Machine-learning estimates, not calculations

Formula & Method & Remark & Work of separation [J/m²] \\
\hline
Cs (100) (Im$\bar{3}$m)/Cr$_3$Si (100) (Pm$\bar{3}$n) & surrogate r2SCAN+rVV10 & - & 0.78 \\
NbRu (110) (P4/mmm)/Cs$_2$S$_3$ (110) (Cmc2$_1$) & surrogate r2SCAN+rVV10 & this method failed a lab check: work of separation & 1.56 \\
SrRuO$_3$ (010) (Pnma)/NaCl (100) (Fm$\bar{3}$m) & surrogate r2SCAN+rVV10 & this method failed a lab check: work of separation & 1.42 \\
interface between Mg (0001) and valentinite-type Sb$_2$O$_3$ (100) & surrogate r2SCAN+rVV10 & this method failed a lab check: a work of adhesion's change between two substrates & 0.34 \\
P213 RhSi(100) on Fm-3m CdO(100) & surrogate r2SCAN+rVV10 & this method failed a lab check: work of separation & 2.13 \\
I4/mmm WSi2(101) on P-62m CaAgP(10-10) & surrogate r2SCAN+rVV10 & this method failed a lab check: work of separation & 1.96 \\
RhSi (110) (P2$_1$3)/Zr$_5$Ge$_3$ (10$\bar{1}$0) (P6$_3$/mcm) & surrogate r2SCAN+rVV10 & - & 3.69 \\
Y$_3$Ge$_5$ (001) (Fdd2)/Ca (100) (Fm$\bar{3}$m) & surrogate r2SCAN+rVV10 & - & 1.92 \\
HfH$_2$ (112) (I4/mmm)/HfO$_2$ (001) (Pbca) & surrogate r2SCAN+rVV10 & this method failed a lab check: work of separation & 1.8 \\
Pnma Ni2Si(001) on Pmmn Ag3Sn(100) & surrogate r2SCAN+rVV10 & - & 2.34 \\
Ti (0001) (P6$_3$/mmc)/RbHoSe$_2$ (10$\bar{1}$4) (R$\bar{3}$m) & surrogate r2SCAN+rVV10 & this method failed a lab check: work of separation & 1.41 \\
P63mc GaN(10-10) on R-3c RhF3(01-12) & surrogate r2SCAN+rVV10 & - & 1.68 \\